Approximate values from a learned model for materials that may not exist (not simulated directly).

According to ML-DFT (r2SCAN), a neutral O vacancy in Mg2GaO2(BO3) (C2/c) (O-rich) has a unrelaxed formation energy of 6.3 eV. At the ML-DFT (r2SCAN) level, the neutral O vacancy in Hf3Y4O12 (No. 2) (O-rich limit) shows a unrelaxed formation energy of 6.8 eV. At the ML-DFT (r2SCAN) level, a neutral Cu vacancy in Hf2BeZn2Cu4S9 (Cmc21) (Cu-rich) shows a unrelaxed formation energy of 0.75 eV. According to ML-DFT (r2SCAN), the neutral Ge vacancy in MgGd2Ge2 (No. 127) (Ge-rich limit) has a unrelaxed formation energy of 2.78 eV. At the ML-DFT (r2SCAN) level, a neutral O vacancy in BaCa4O5 (C2/m) (O-rich) shows a unrelaxed formation energy of 7.0 eV. At the ML-DFT (r2SCAN) level, the neutral Zr vacancy in Mn4WZr (No. 164) (Zr-rich limit) shows a unrelaxed formation energy of 4.07 eV. According to ML-DFT (r2SCAN), the neutral Pt vacancy in PtPdSrAs2 (No. 14) (Pt-rich limit) has a unrelaxed formation energy of 1.48 eV. At the ML-DFT (r2SCAN) level, the neutral B vacancy in Pt2YB (No. 180) (B-rich limit) shows a unrelaxed formation energy of 1.82 eV. According to ML-DFT (r2SCAN), the neutral Ba vacancy in Al2Ba3Ge2 (No. 71) (Ba-rich limit) has a unrelaxed formation energy of 2.47 eV. According to ML-DFT (r2SCAN), the neutral Ir vacancy in Ir3Ta (No. 194) (Ir-rich limit) has a unrelaxed formation energy of 3.32 eV. According to ML-DFT (r2SCAN), a neutral Mo vacancy in MoMg (Pmma) (Mo-rich) has a unrelaxed formation energy of 2.33 eV. According to ML-DFT (r2SCAN), the neutral Sn vacancy in Sn2Ru (No. 58) (Sn-rich limit) has a unrelaxed formation energy of 3.03 eV. At the ML-DFT (r2SCAN) level, the neutral Li vacancy in Nb3VLi4O12 (No. 146) (Li-rich limit) shows a unrelaxed formation energy of 5.7 eV. According to ML-DFT (r2SCAN), the neutral Ge vacancy in InPuGe (No. 63) (Ge-rich limit) has a unrelaxed formation energy of 1.66 eV. According to ML-DFT (r2SCAN), the neutral Ga vacancy in Ga3YO6 (No. 11) (Ga-rich limit) has a unrelaxed formation energy of 10.4 eV. At the ML-r2SCAN+rVV10 level, the neutral As vacancy in Sn2Zn2As3P (No. 5) (As-rich limit) shows a unrelaxed formation energy of 2.63 eV. At the ML-DFT (r2SCAN) level, the neutral Fe vacancy in Fe2Ge (No. 164) (Fe-rich limit) shows a unrelaxed formation energy of 0.59 eV. According to ML-DFT (r2SCAN), the neutral Ag vacancy in HfCr3Ag2S8 (No. 53) (Ag-rich limit) has a unrelaxed formation energy of 1.30 eV. At the ML-r2SCAN+rVV10 level, the neutral Mg vacancy in Mg2TeS (No. 8) (Mg-rich limit) shows a unrelaxed formation energy of 5.03 eV. According to ML-DFT (r2SCAN), the neutral Ir vacancy in Ir3Y5 (No. 193) (Ir-rich limit) has a unrelaxed formation energy of 2.59 eV. At the ML-r2SCAN+rVV10 level, the neutral Ce vacancy in cerium disulfide (No. 160) (Ce-rich limit) shows a unrelaxed formation energy of 9.5 eV. According to ML-r2SCAN+rVV10, the neutral Sr vacancy in GaSr3N (No. 221) (Sr-rich limit) has a unrelaxed formation energy of 2.99 eV. According to ML-DFT (r2SCAN), the neutral Ca vacancy in CaHgSi2O6 (No. 31) (Ca-rich limit) has a unrelaxed formation energy of 11.8 eV. At the ML-DFT (r2SCAN) level, the neutral Zn vacancy in Zn2BaGeS4 (No. 121) (Zn-rich limit) shows a unrelaxed formation energy of 2.00 eV. At the ML-DFT (r2SCAN) level, a neutral P vacancy in CaRu4P4 (P42/n) (P-rich) shows a unrelaxed formation energy of 3.76 eV. At the ML-DFT (r2SCAN) level, a neutral As vacancy in NdZnAsO (P4/nmm) (As-rich) shows a unrelaxed formation energy of 2.97 eV. At the ML-DFT (r2SCAN) level, a neutral Ca vacancy in SrCa2HfRh (P4/mmm) (Ca-rich) shows a unrelaxed formation energy of 2.15 eV. At the ML-DFT (r2SCAN) level, the neutral Ru vacancy in Ru2La5 (No. 15) (Ru-rich limit) shows a unrelaxed formation energy of 1.47 eV. At the ML-DFT (r2SCAN) level, the neutral Ti vacancy in Ti2LaGe2 (No. 139) (Ti-rich limit) shows a unrelaxed formation energy of 2.30 eV. At the ML-DFT (r2SCAN) level, the neutral vanadium vacancy in VNaS2 (No. 164) (V-rich limit) shows a unrelaxed formation energy of 4.83 eV. According to ML-DFT (r2SCAN), a neutral Sc vacancy in ScZn12 (P6322) (Sc-rich) has a unrelaxed formation energy of 3.13 eV. At the ML-DFT (r2SCAN) level, the neutral Y vacancy in yttrium disilicide (No. 141) (Y-rich limit) shows a unrelaxed formation energy of 3.29 eV.